Estimates, from a fitted model

For each compound: ML-estimated band-gap energy [electron-volts]; ML-estimated Debye temperature [K]; ML-estimated thermal conductivity λ [W m⁻¹ K⁻¹]
Te0.3O0.7: 3.09 284 2.93
NdTlSiS4: 2.85 219 0.81
Fe2OsCaO6: 0.54 467 4.65
Cu0.54Sr0.46O: 1.35 431 4.35
Sb2O0.24Te2.76: 0.37 165 0.87
BaZrS0.3Se2.7: 1.27 229 0.81
MnH3C2SN3Cl2: 4.06 246 1.83
SrBa2TeO6: 4.12 368 1.75